Rough figures, taken from calculations and perturbed at random.

Note that the approximate r2SCAN+rVV10 with HSE06 band edges ΔEv (AgI relative to KPrO2) for cubic AgI(110) on a rhombohedral KPrO2(0001) substrate (remark: 4f levels left out) is about -1.46 eV.
Q: What is the approximate r2SCAN meta-GGA migration energy along [0 1 0] for B diffusing interstitially in YF3 (Pnma, orthorhombic, q=+3)? A: 1.23 eV.
The short answer is that the approximate r2SCAN meta-GGA Eb(sol–vac) (attraction positive) for Zn migration by the vacancy mechanism in Rh (Fm-3m, fcc, on Rh's site, paired with a vacancy of Rh) is -0.04 eV.
For diffusion of the Sn_Ag-V_Ag complex in Ag, the approximate r2SCAN meta-GGA Eb(sol–vac) (attraction positive) is about 0.15 eV.
Within approximate r2SCAN meta-GGA, the substitutional impurity energy in the bulk of the silicon, referenced to the principal interfacial site for Pb in place of Ge or Si at the interface of Si on Si0.75Ge0.25(001) (1.66×10¹⁴ per cm²) (remark: the alloy is an ordered stand-in) comes to 0.08 eV.
The approximate r2SCAN+rVV10 with HSE06 band edges number for the n-type SBH of Pb(111) on Si3N4(10−10) (β-silicon nitride structure) is 3.64 eV.
If approximate r2SCAN meta-GGA is used for Zn in place of Al or Ga at the interface of Al0.5Ga0.5As on GaAs(001) (1.56×10¹⁴ per cm²), the resulting impurity segregation energy (interface minus bulk Al0.5Ga0.5As) is about -0.14 eV.
